These calculated values have been blurred a little, so none is exact

approximate HSE06 gives a vacant Be site beside a Be vacancy in bromellite (BeO) (remark: v_Be–v_Be(+1) can rearrange into a lower defect; the host may rearrange around v_Be–v_Be(+1); v_Be–v_Be can rearrange into a lower defect) a +1/0 transition level relative to the CBM (downward) of 8.15 eV. approximate HSE06 predicts that the Be interstitial as a nearest neighbour of substitutional Mn on the Ga site in wurtzite GaN (P63mc) has a thermodynamic charge transition level (+3/+2) from the valence band of -0.2 eV. approximate HSE06 predicts that a single Cl interstitial immediately neighbouring Se at a site normally held by Si in silicon has a binding energy with the Fermi level at the conduction band's bottom of 1.7 eV. approximate HSE06 gives a vacancy on the Ge sublattice paired with the Si vacancy at nearest-neighbour distance in zinc-blende SiGe (an ordered alloy) (remark: v_Ge–v_Si(0) can rearrange into a lower defect; v_Ge–v_Si can rearrange into a lower defect; v_Ge(0) can rearrange into a lower defect) a charge-neutral pair binding energy of 2 eV. approximate HSE06 predicts that Sn on Ge's site next to interstitial H in diamond-cubic Ge (Fd-3m) has an energy lowering upon pairing, Sn_Ge(0) + H_i(+1) → Sn_Ge–H_i(+1) of 0.14 eV. approximate r2SCAN gives Li_int in the +1 charge state in zinc-blende GaSb a kinetic barrier to long-range diffusion (in all three dimensions) of 0.35 eV. approximate r2SCAN predicts that the -3 state of Sc_In bound to a nearest-neighbour In vacancy in In2O3 (Ia-3) (bixbyite) has a hopping barrier for long-range diffusion (in all three dimensions) of 2.17 eV. approximate r2SCAN predicts that Sb(i) in charge state +5 in β-Ga2O3 (remark: r2SCAN's barrier changed by +0.42 eV from the smaller supercell to the larger, so it may not be converged in the cell's size; In r2SCAN a form with the displaced host atom further from the guest, or the host further rearranged, lies up to 0.7 eV below the lowest compact form; The r2SCAN search in 90 sites also met a path whose top is at only about 1.3 eV) has a migration barrier (along [0 0 1]) of 1.47 eV. approximate HSE06 gives Be on B's site next to Si on B's site in bulk hexagonal BN (remark: Be_B–Si_B(-2) may not be converged) a fixed-charge binding energy (q = -2) of -0.12 eV. approximate HSE06 predicts that Cu at an interstitial site as a nearest neighbour of Ba substituting for Hf in monoclinic HfO2 has a 0/-1 ionization level above the VBM of 3.11 eV. approximate HSE06 gives substitutional P on the Si sublattice beside P on the Si site in 4H-SiC a binding energy with the Fermi level at the valence band's top of -0.58 eV. approximate HSE06 predicts that the Ge_Al-V_N pair in wurtzite AlN (remark: Ge_Al–v_N(-4) may not be converged; a lower state of Ge_Al–v_N(-3) may be missing) has a transition level below conduction band (-3/-4) of 0.16 eV.